Estimated by a model fitted to DFT

Within ML-r2SCAN+rVV10, R3̄m Bi₃Se₄(0001) grown on R3̄c Ga₂O₃(0001) (remark: this method failed a lab check: work of separation) is found to have a work of separation of 0.37 J/m².
P4/nmm SnO(001) grown on P3̄m1 AgScSe₂(101̄0) was studied in ML-r2SCAN+rVV10, where its work of separation equals 0.54 J/m².
Pnnm CuSe₂(101) grown on P4/mmm PdHg(111) was studied in ML-r2SCAN+rVV10, where its work of separation equals 1.38 J/m².
Within ML-r2SCAN+rVV10, Y(0001) on top of β-YF3-type YF₃(111) (remark: this method failed a lab check: a work of adhesion's change between two substrates) is found to have a work of separation of 1.21 J/m².
Pmmn Cu3Al(100) on I4/mmm Pa(101) was studied in ML-r2SCAN+rVV10, where its work of separation equals 3.29 J/m².
Pa3̄ RuS₂(100) grown on I4̄2m Cu₂WS₄(001) was studied in ML-r2SCAN+rVV10, where its work of separation equals 0.82 J/m².
Within ML-r2SCAN+rVV10, Ce(111) on top of β-NaFeO2-type LiGaO₂(100) (remark: this method failed a lab check: a work of adhesion's change between two substrates) is found to have a work of separation of 2.38 J/m².
Fm3̄m Al(110) grown on P3̄m1 Rb₂PtC₂(101̄0) was studied in ML-r2SCAN+rVV10 (remark: this method failed a lab check: work of separation), where its work of separation equals 0.34 J/m².
Within ML-r2SCAN+rVV10, P6/mmm VB2(10-12) on P42/nmc HfO2(100) (remark: this method failed a lab check: work of separation) is found to have a work of separation of 2.1 J/m².
Within ML-r2SCAN+rVV10, Pnnm RuAs₂(010) grown on Pnma TcP₃(100) is found to have a work of separation of 2.41 J/m².
Within ML-r2SCAN+rVV10, Cmcm ZrSi₂(001) grown on P31c Si₃N₄(101̄0) (remark: this method failed a lab check: work of separation) is found to have a work of separation of 2.31 J/m².
P6/mmm YbSi₂(112̄0) grown on F4̄3m GaAs(111)B was studied in ML-r2SCAN+rVV10 (remark: this method failed a lab check: work of separation), where its work of separation equals 1.61 J/m².
Cmcm ScGe(111) grown on I4/mcm Fe₂B(101) was studied in ML-r2SCAN+rVV10, where its work of separation equals 2.84 J/m².
Within ML-r2SCAN+rVV10, Cmc21 WP2(021) on C2/m TaAs2(20-1) is found to have a work of separation of 1.37 J/m².
Within ML-r2SCAN+rVV10, Pnma LaGaO₃(001) grown on R3̄c NdAlO₃(101̄4) is found to have a work of separation of 3.21 J/m².
P2₁3 CoSi(111) grown on Im3̄m W(100) was studied in ML-r2SCAN+rVV10, where its work of separation equals 5.32 J/m².
Within ML-r2SCAN+rVV10, Fm3̄m YB₁₂(110) grown on Pm3̄m YbHg(110) is found to have a work of separation of 2.99 J/m².
R3̄m Ti₈C₅(011̄5) grown on F4̄3m CuI(110) was studied in ML-r2SCAN+rVV10 (remark: this method failed a lab check: work of separation), where its work of separation equals 1.48 J/m².
Within ML-r2SCAN+rVV10, F-43m GaP(111)A on F-43m ZnS(111)B is found to have a work of separation of 2.04 J/m².
P6̄2m SrAs(101̄0) grown on Fm3̄m GeTe(110) was studied in ML-r2SCAN+rVV10, where its work of separation equals 0.96 J/m².
Fd3̄m LaRh₂(111) grown on Fddd TiSi₂(001) was studied in ML-r2SCAN+rVV10, where its work of separation equals 3.06 J/m².
Within ML-r2SCAN+rVV10, Ibam Na₃AgO₂(110) grown on Fm3̄m MgO(100) is found to have a work of separation of 0.89 J/m².
P4/mmm FePt(101) grown on P3̄m1 CaZn₂As₂(0001) was studied in ML-r2SCAN+rVV10 (remark: this method failed a lab check: work of separation), where its work of separation equals 1.74 J/m².
Within ML-r2SCAN+rVV10, P6̄m2 TaN(101̄0) grown on Pm3̄m Pd₃Sn(111) is found to have a work of separation of 1.59 J/m².